Estimated by a model fitted to DFT

We ran estimated r2SCAN+rVV10 on I4<sub>1</sub>/amd TaBO<sub>4</sub>(110) grown on Pnma Cs<sub>2</sub>S(001) and found that its work of separation (WoS) is 0.47 J/m².